NF3·HF (P-1)
functional: ML-r2SCAN+rVV10
hole effective mass m_h*: 16 m_e

Ni5O8 (R-3m)
functional: ML-r2SCAN+U
hole effective mass m_h*: 2.7 m_e

Cs2NaLi2I5 (C2/m)
functional: ML-r2SCAN+rVV10
hole effective mass m_h*: 2.0 m_e

N7H5Cl2O2I (P21/m)
functional: ML-r2SCAN+rVV10
hole effective mass m_h*: 5 m_e

Ba2HfReN5 (P1)
functional: ML-r2SCAN, without spin-orbit coupling, averaged at 300 K, over all directions
avg. m_h*: 3.0 m_e

La4MgFeMo2O12 (P4/mmm)
functional: ML-DFT (r2SCAN)
hole effective mass m_h*: 5 m_e

Ba4PbTi3O12 (Im-3m)
functional: ML-DFT (r2SCAN)
hole effective mass m_h*: 2.1 m_e

ZnF2 (I-42d)
functional: an ML model of a calculation of effective masses (r2SCAN on HSE06+D3's structure, without spin-orbit coupling)
avg. m_h*: 4 m_e

LaSb3S6 (P2_1/m)
functional: ML-DFT (r2SCAN)
hole effective mass m_h*: 1.4 m_e

CaLaNi3O7 (Cmc21)
functional: ML-r2SCAN+U
hole effective mass m_h*: 2.3 m_e

Ta2Bi3Sb3O14 (C222_1)
functional: ML-DFT (r2SCAN)
hole effective mass m_h*: 2.3 m_e

Ba5Ga4Te4O7 (Imm2)
functional: ML-r2SCAN+rVV10
hole effective mass m_h*: 0.8 m_e

Na2C3S2 (C2/c)
functional: ML-DFT (r2SCAN)
hole effective mass m_h*: 2.2 m_e

K16Zn3BiSb4Au8 (P3m1)
functional: ML-r2SCAN+rVV10
hole effective mass m_h*: 2.5 m_e

Li3BaReN3 (R-3)
functional: ML-DFT (r2SCAN)
hole effective mass m_h*: 2.3 m_e

Ca2La3Ga3Au4F27 (P-1)
functional: ML-r2SCAN+rVV10
hole effective mass m_h*: 22 m_e

Ba2SrSc2O6 (I4/mmm)
functional: ML-DFT (r2SCAN)
hole effective mass m_h*: 1.5 m_e

Ni4O(PO4)2 (P21/c)
functional: ML-r2SCAN+U
hole effective mass m_h*: 13 m_e

TlPaTiO5 (C2/c)
functional: ML-DFT (r2SCAN)
hole effective mass m_h*: 2.0 m_e

ZrCuIrPdF14 (I-42m)
functional: ML-r2SCAN+rVV10
hole effective mass m_h*: 9 m_e

Cd8Ga11SnSb3P8S9 (P-1)
functional: ML-HSE06 with spin-orbit coupling where it matters, averaged at 300 K, over all directions
avg. m_h* at the HSE06 level: 0.5 m_e

K3LuCl6 (R-3)
functional: ML-r2SCAN+rVV10
hole effective mass m_h*: 10 m_e

vanadium(III) bromide (P-1)
functional: ML-r2SCAN+U+rVV10
hole effective mass m_h*: 5 m_e

BaKRhF6 (P1)
functional: ML-DFT (r2SCAN)
hole effective mass m_h*: 29 m_e

LiEr2(TeO4)2F3 (Pbcn)
functional: ML-DFT (r2SCAN)
hole effective mass m_h*: 7 m_e

Ca4Al2Ge2O11 (C2)
functional: ML-DFT (r2SCAN)
hole effective mass m_h*: 2.2 m_e

CaInAlS4 (I-4)
functional: ML-DFT (r2SCAN)
hole effective mass m_h*: 2.8 m_e

Ba15Ra5P8O8 (R-3)
functional: ML-r2SCAN+rVV10
hole effective mass m_h*: 1.2 m_e

Ba3ZrS5 (P4/mmm)
functional: ML-r2SCAN+rVV10
hole effective mass m_h*: 0.9 m_e

Tl2SnGeCl6 (Cm)
functional: ML-r2SCAN+rVV10
hole effective mass m_h*: 1.1 m_e

H26W13C13N10O12 (R3)
functional: ML-r2SCAN+rVV10
hole effective mass m_h*: 2.7 m_e

CaTiF6 (P-31c)
functional: ML-DFT (r2SCAN)
hole effective mass m_h*: 21 m_e